Surrogate-model predictions

When orthorhombic V2MoO8(010) covered by hexagonal Re(0001) is calculated with ML-predicted r²SCAN+rVV10 (remark: this method failed a lab check: work of separation), the work of separation (WoS) is 2.53 J/m2.
When monoclinic HfS3(001) covered by orthorhombic Rh2O3(100) is calculated with ML-predicted r²SCAN+rVV10, the work of separation (WoS) is 1.11 J/m2.
We ran ML-predicted r²SCAN+rVV10 on P63/mmc Ti(0001) on I-42d CuInS2(110) (remark: this method failed a lab check: work of separation) and found that its work of separation (WoS) is 2.99 J/m2.
We ran ML-predicted r²SCAN+rVV10 on α-Th(111) covered by B2 VTc(110) and found that its work of separation (WoS) is 3.68 J/m2.